Machine-learning estimates, not calculations

Crystal & Method & Remark & Result \\
\hline
B-terminated ZrB$_2$(0001) with a Sr(001) overlayer & ML-predicted r2SCAN+rVV10 & this method has passed no lab check, and failed one on pairs that react & interface separation energy 3.03 J/m^2 \\
film of NbPd$_3$(112) on InAs(110) & ML-predicted r2SCAN+rVV10 & this method failed a lab check: work of separation & work of separation per unit area 1.98 J/m^2 \\
film of MnIr(101) on InSb(100) & ML-predicted r2SCAN+rVV10 & this method failed a lab check: work of separation & work of separation per unit area 2.08 J/m^2 \\
film of CdO(100) on WS$_2$(0001) & ML-predicted r2SCAN+rVV10 & - & work of separation per unit area 0.48 J/m^2 \\
film of Fe$_3$Al$_2$Si$_4$(001) on TaN(10$\bar{1}$0) (P$\bar{6}$m2) & ML-predicted r2SCAN+rVV10 & - & work of separation per unit area 2.56 J/m^2 \\
film of Hf$_3$Ge(100) on GaAs(100) & ML-predicted r2SCAN+rVV10 & this method failed a lab check: work of separation & work of separation per unit area 3.1 J/m^2 \\
film of Ta(110) on BaAl$_2$O$_4$(0001) & ML-predicted r2SCAN+rVV10 & this method failed a lab check: work of separation & work of separation per unit area 1.75 J/m^2 \\
film of ZrH$_2$(101) on Sr$_2$ZnN$_2$(001) & ML-predicted r2SCAN+rVV10 & this method failed a lab check: work of separation & work of separation per unit area 1.06 J/m^2 \\
Zr-terminated Zr$_2$SnC(0001) with an Al(001) overlayer & ML-predicted r2SCAN+rVV10 & this method has passed no lab check, and failed one on pairs that react & interface separation energy 3.76 J/m^2 \\
film of WB(112) on OsAl$_2$(001) & ML-predicted r2SCAN+rVV10 & this method failed a lab check: work of separation & work of separation per unit area 3.7 J/m^2 \\
Ibam Ti6Ge5(010) on Pm-3m Ba3SnO(100) & ML-predicted r2SCAN+rVV10 & - & work of separation per unit area 1.67 J/m^2 \\
film of AlGaAs$_2$(100) [zincblende (110)] on ZnO(11$\bar{2}$0) & ML-predicted r2SCAN+rVV10 & - & work of separation per unit area 1.33 J/m^2 \\
film of Sn(101) on Sr(10$\bar{1}$0) & ML-predicted r2SCAN+rVV10 & - & work of separation per unit area 1.69 J/m^2 \\
film of Zr$_5$Te$_6$(11$\bar{2}$0) on Nb$_2$Se$_3$(10$\bar{1}$) & ML-predicted r2SCAN+rVV10 & - & work of separation per unit area 0.94 J/m^2 \\
film of MgWO$_4$(110) on ferroelectric orthorhombic HfO$_2$(110) & ML-predicted r2SCAN+rVV10 & - & work of separation per unit area 2.79 J/m^2 \\
film of In(001) on HfSi(110) & ML-predicted r2SCAN+rVV10 & - & work of separation per unit area 1.67 J/m^2 \\
P6222 NbGe2(10-10) on R-3c AlF3(10-14) & ML-predicted r2SCAN+rVV10 & this method failed a lab check: work of separation & work of separation per unit area 1.06 J/m^2 \\
quartz-structured GeO$_2$(0001) with an Ag(001) overlayer & ML-predicted r2SCAN+rVV10 & this method failed a lab check: a work of adhesion's change between two substrates & interface separation energy 0.48 J/m^2 \\
film of GaS(0001) on MgF$_2$(101) & ML-predicted r2SCAN+rVV10 & - & work of separation per unit area 0.22 J/m^2 \\
Nb$_2$C(01$\bar{1}$1) with a Be(0001) overlayer & ML-predicted r2SCAN+rVV10 & this method has passed no lab check, and failed one on pairs that react & interface separation energy 3.62 J/m^2 \\
film of Ir$_2$P(100) on Sr$_2$Sn(001) & ML-predicted r2SCAN+rVV10 & this method failed a lab check: work of separation & work of separation per unit area 2.57 J/m^2 \\
Pbcn Rh2O3(100) on I41/a SrWO4(001) & ML-predicted r2SCAN+rVV10 & - & work of separation per unit area 1.91 J/m^2 \\
film of Co$_2$MnSn(100) on MgCu$_2$(111) & ML-predicted r2SCAN+rVV10 & - & work of separation per unit area 3.53 J/m^2 \\
Ta-terminated Ta$_2$N(0001) with a Zn(0001) overlayer & ML-predicted r2SCAN+rVV10 & this method has passed no lab check, and failed one on pairs that react & interface separation energy 3.44 J/m^2 \\
film of LaGa$_2$(0001) on NbRh$_3$(110) & ML-predicted r2SCAN+rVV10 & - & work of separation per unit area 3.95 J/m^2 \\
film of BaNbO$_3$(110) on NdSe(100) & ML-predicted r2SCAN+rVV10 & - & work of separation per unit area 1.34 J/m^2 \\
film of HgIn(10$\bar{1}$4) on RbHoO$_2$(10$\bar{1}$4) & ML-predicted r2SCAN+rVV10 & this method failed a lab check: work of separation & work of separation per unit area 0.67 J/m^2 \\
film of SrCl$_2$(111) on PbS(110) & ML-predicted r2SCAN+rVV10 & - & work of separation per unit area 0.3 J/m^2 \\
film of BaTe$_3$(101) on CdTe(111)A & ML-predicted r2SCAN+rVV10 & - & work of separation per unit area 0.43 J/m^2 \\
film of HfH$_2$(101) on Be(0001) & ML-predicted r2SCAN+rVV10 & - & work of separation per unit area 2.71 J/m^2 \\
film of BaMoO$_3$(100) on TbTe(100) & ML-predicted r2SCAN+rVV10 & - & work of separation per unit area 1.45 J/m^2 \\
film of BaF$_2$(111) on Mg$_3$Sb$_2$(0001) & ML-predicted r2SCAN+rVV10 & - & work of separation per unit area 1.21 J/m^2 \\